Surrogate-model predictions

{"formula": "SnO2", "case": "Ga_i in charge state +1, rutile", "xc": "estimated r2SCAN", "migration barrier [eV]": 0.61}